Properties predicted by machine learning for materials that may not exist.

ML-DFT-r2SCAN run on BiCu₂Sr₅ (I4/mcm) finished: ħω_p (intraband, unscreened) = 1.87 eV
ML-DFT-r2SCAN run on Ag₃In₆SrSb₃ (P31m) finished: ħω_p (intraband, unscreened) = 3.49 eV
ML-DFT-r2SCAN run on In₅Cu₄Ag₂ (Immm) finished: ħω_p (intraband, unscreened) = 6.44 eV
ML-DFT-r2SCAN run on AgFeMn₂N (Pm3̄n) finished: ħω_p (intraband, unscreened) = 2.95 eV
ML-DFT-r2SCAN run on Zn8Pt2Sn (C2/m) finished: ħω_p (intraband, unscreened) = 6.07 eV
ML-DFT-r2SCAN run on AuGa4 (P-421c) finished: ħω_p (intraband, unscreened) = 6.29 eV
ML-DFT-r2SCAN run on MgTaCo2 (P63cm) finished: ħω_p (intraband, unscreened) = 2.41 eV
ML-DFT-r2SCAN run on Ag₃Ga₁₂Al₁₆Ca₈Ba (P4̄m2) finished: ħω_p (intraband, unscreened) = 3.60 eV
ML-DFT-r2SCAN run on Ag₃FeAl₄Ge₈ (Fm3̄m) finished: ħω_p (intraband, unscreened) = 3.69 eV
ML-DFT-r2SCAN run on Y4PtGa12 (P3m1) finished: ħω_p (intraband, unscreened) = 3.16 eV
ML-DFT-r2SCAN run on Zr2TaZnC (P4/mmm) finished: ħω_p (intraband, unscreened) = 3.65 eV
ML-DFT-r2SCAN run on Pt₈Pd₂Ga₁₅Ca₆Sr₁₂ (Pmmm) finished: ħω_p (intraband, unscreened) = 2.56 eV